Machine-learning estimates, not calculations

1. bromellite (beryllium oxide), pair made of Cu in an interstitial position and a Be vacancy: estimated DFT-HSE06 pairing energy (> 0 is attractive) for neutral defects 10.98 eV
2. α-tin monoxide, pair made of a substitutional S impurity at the O site and a substitutional Ag impurity at the Sn site: estimated DFT-HSE06 pairing energy (> 0 is attractive) for E_F at the VBM 0.55 eV
3. α-quartz germanium dioxide, pair made of a substitutional N impurity at the O site and a substitutional Li impurity at the Ge site: ML-estimated DFT-HSE06 pairing energy (> 0 is attractive) for Fermi level at the host's own trapped hole's level 4.37 eV
4. monoclinic IGZO (InGaZnO4) [P2/m], pair made of a substitutional Na impurity at the Ga site and a substitutional Ge impurity at the In site, alloy in an ordered configuration: ML-DFT-HSE06 pairing energy (> 0 is attractive) for neutral defects 2.93 eV